Estimates, from a fitted model

# ML-estimated Debye temperature [K]; ML-estimated incompressibility [gigapascals]; ML-estimated hardness [HV]; ML-estimated total thermal conductivity [W/(m K)]
AgFe(CN)4: 227, 29, 210, 2.13
YbCrAs<sub>3</sub>: 256, 90, 460, 3.19
Nd2PtGe3 (P6/mmm): 292, 100, 400, 9.7
RbZn<sub>3</sub>Ag: 193, 42, 220, 25.4
Mg0.8HfIn0.2Pd2: 233, 130, 450, 17.8
AuCu$_4$Ho: 269, 130, 567, 27.3
SrCu<sub>2</sub>Ga<sub>9</sub>: 298, 70, 460, 32.7
SrNiGe<sub>3</sub>: 321, 77, 420, 28.6
SrNi<sub>2</sub>GeSe<sub>4</sub>: 237, 50, 300, 1.24
Fe<sub>0.98</sub>Ni<sub>0.02</sub>: 459, 160, 250, 73
Co0.04C0.96: 1000, 150, 4000, 102
Zr<sub>2</sub>Mn<sub>3</sub>Te<sub>6</sub>: 187, 34, 190, 1.31
Cu<sub>9</sub>Sn<sub>4</sub> (Cmcm, no. 63): 290, 100, 440, 79
Fe<sub>0.9</sub>Ga<sub>0.1</sub>: 404, 140, 490, 22.0
VAgSe<sub>2</sub>: 191, 69, 150, 0.77
PrMo2CoO8: 345, 79, 559, 2.29